# Machine-learning estimates for possibly hypothetical materials

Crystal  Space group  System  Functional  Remark  Result
Nb3Ga2  P4/mbm, no. 127  neutral niobium vacancy defect, μ_Nb at the Nb-rich limit  ML-r2SCAN meta-GGA  -  formation enthalpy 3.4 eV
Ti2Fe4SnSi  P4/mmm  (118) surface  ML-r2SCAN meta-GGA  -  surface energy per unit area 2.4 J m-2
BiOI monolayer contacted by Pd(110)  -  -  ML-r2SCAN+rVV10  -  work of separation without relaxation 1.1 J m-2
K0.5Ag0.5NbO3/KSbO3 heterojunction, (001) orientation, at the in-plane lattice constant of LaInO3  -  -  an ML model of a dielectric-dependent hybrid + SOC  this method failed a lab check  ΔE_c (KSbO3 relative to K0.5Ag0.5NbO3) -1.8 eV
CdSe  F-43m, no. 216  selenium interstitial  ML-r2SCAN+rVV10 with HSE06 band edges  further charges may be stable  (+/0) donor level above the valence band 0.4 eV
CsSe3S3  C2/c, no. 15  sulfur vacancy defect  ML-r2SCAN+rVV10 with HSE06 band edges  further charges may be stable  (+/0) donor level above the valence band 0.1 eV
RhIn in contact with SiGe(001)  -  -  ML-r2SCAN with HSE06 band edges  this method failed a lab check  n-SBH 0.8 eV
cubic ScS(100) on top of trigonal SnS2(0001)  -  -  ML-r2SCAN+rVV10 with HSE06 band edges  this method failed a lab check  n-SBH 0.3 eV
La2Y3GaN6  R3  -  ML-r2SCANh  without LO-TO splitting  highest optical phonon frequency at Γ 629 cm-1
amorphous Si92B8 oxynitride with 27% N  -  -  ML-r2SCAN+rVV10  a learned potential made the glass  Young's modulus 102 GPa
face-centered cubic Au  -  titanium dissolved at low concentration  ML-r2SCAN meta-GGA  -  heat of solution ΔH_sol from the pure element -1.2 eV
Y9Al6Cu18Si2Pd  P-62m, no. 189  -  ML-r2SCAN meta-GGA  -  plasma frequency ω_p 3.0 eV